Estimates for ideal, clean interfaces

At the ML-estimated r2SCAN+rVV10 level, tetragonal FePd (001)/trigonal La₂O₃ (0001) (remark: this method failed a lab check: work of separation) shows a work of separation of 1.78 J/m².
According to ML-estimated r2SCAN+rVV10, Fm-3m Ir(110) on Cmcm VB(010) has a work of separation of 5.77 J/m².
At the ML-estimated r2SCAN+rVV10 level, hexagonal Hf₃Al₃C₅ (0001)/tetragonal Fe₂B (101) shows a work of separation of 2.99 J/m².
At the ML-estimated r2SCAN+rVV10 level, rhombohedral Sb (01-15)/orthorhombic Li₂PdO₂ (001) (remark: this method failed a lab check: work of separation) shows a work of separation of 0.3 J/m².
According to ML-estimated r2SCAN+rVV10, tetragonal Nb₃B₂ (100)/wurtz-stannite Cu₂ZnSiS₄ (110) (remark: this method failed a lab check: work of separation) has a work of separation of 2.54 J/m².
At the ML-estimated r2SCAN+rVV10 level, monoclinic TaAs₂ (10-1)/tetragonal Nb₂₁S₈ (100) shows a work of separation of 2.54 J/m².
At the ML-estimated r2SCAN+rVV10 level, orthorhombic YCuS₂ (101)/tetragonal SnO (001) shows a work of separation of 0.52 J/m².
According to ML-estimated r2SCAN+rVV10, tetragonal Nb₅Te₄ (110)/orthorhombic ZrSi (010) has a work of separation of 1.24 J/m².
At the ML-estimated r2SCAN+rVV10 level, P63/mmc Dy(0001) on I41/amd HfSiO4(101) (remark: this method failed a lab check: work of separation) shows a work of separation of 2.12 J/m².
At the ML-estimated r2SCAN+rVV10 level, K (110) bonded to B-terminated aluminium diboride-type HfB₂ (0001) (remark: this method has passed no lab check, and failed one on pairs that react) shows a work of separation of 1.91 J/m².
At the ML-estimated r2SCAN+rVV10 level, monoclinic Pb₂O₃ (10-1)/tetragonal LaOBr (001) shows a work of separation of 0.28 J/m².
According to ML-estimated r2SCAN+rVV10, I41/amd Sn(101) on Pm-3m LaPd3(111) has a work of separation of 2.15 J/m².
According to ML-estimated r2SCAN+rVV10, orthorhombic TlF₃ (010)/tetragonal YPO₄ (110) has a work of separation of 1.12 J/m².
At the ML-estimated r2SCAN+rVV10 level, Fm-3m ScS(100) on I-42m Cu2ZnGeS4(110) (remark: this method failed a lab check: work of separation) shows a work of separation of 0.63 J/m².
At the ML-estimated r2SCAN+rVV10 level, fcc Au (110)/cubic PtAl (100) shows a work of separation of 2.47 J/m².
According to ML-estimated r2SCAN+rVV10, I4/mcm Zr2Si(001) on Pm-3m Ti3AlC(100) has a work of separation of 4.13 J/m².
At the ML-estimated r2SCAN+rVV10 level, A15 Nb₃Au (110)/bcc Na (100) shows a work of separation of 1.4 J/m².
According to ML-estimated r2SCAN+rVV10, C2/m In2Ge2O7(010) on Fm-3m CeO2(111) has a work of separation of 1.15 J/m².
According to ML-estimated r2SCAN+rVV10, Al (001) bonded to wurtzite-type ZnO (11−20) (remark: this method failed a lab check: a work of adhesion's change between two substrates) has a work of separation of 1.88 J/m².
According to ML-estimated r2SCAN+rVV10, I41md NbAs(101) on P213 PtAl(111) has a work of separation of 3.01 J/m².
At the ML-estimated r2SCAN+rVV10 level, Cmcm Pd3S(110) on Im-3m W(100) shows a work of separation of 4.72 J/m².
According to ML-estimated r2SCAN+rVV10, P63/mmc Mg(0001) on P63/mmc Co(0001) has a work of separation of 2.57 J/m².
At the ML-estimated r2SCAN+rVV10 level, cubic CoCr₂O₄ (100)/tetragonal BiOF (001) shows a work of separation of 1.04 J/m².
According to ML-estimated r2SCAN+rVV10, L12 ScRh₃ (111)/α-BiTaO₄ (010) (remark: this method failed a lab check: work of separation) has a work of separation of 1.78 J/m².
At the ML-estimated r2SCAN+rVV10 level, Im-3m Nb(100) on Pnnm CaCl2(100) (remark: this method failed a lab check: work of separation) shows a work of separation of 0.65 J/m².
At the ML-estimated r2SCAN+rVV10 level, fcc Pd (100)/bcc K (111) shows a work of separation of 1.53 J/m².
According to ML-estimated r2SCAN+rVV10, tetragonal Hf₅Te₄ (100)/tetragonal Pd₄Se (100) has a work of separation of 2.45 J/m².
According to ML-estimated r2SCAN+rVV10, tetragonal Ni₃P (100)/tetragonal Cu₂CdSiTe₄ (001) (remark: this method failed a lab check: work of separation) has a work of separation of 1.51 J/m².
At the ML-estimated r2SCAN+rVV10 level, R-3m SmSI(0001) on R-3m Ba3Nb2O8(0001) shows a work of separation of 0.25 J/m².
According to ML-estimated r2SCAN+rVV10, cubic CdSe (110)/rhombohedral Ba₂BiSbO₆ (10-14) has a work of separation of 0.58 J/m².
According to ML-estimated r2SCAN+rVV10, orthorhombic K₂PtS₂ (001)/tetragonal Ba₂HfS₄ (001) has a work of separation of 0.36 J/m².
At the ML-estimated r2SCAN+rVV10 level, orthorhombic RuB₂ (100)/cubic PtAl (110) shows a work of separation of 3.35 J/m².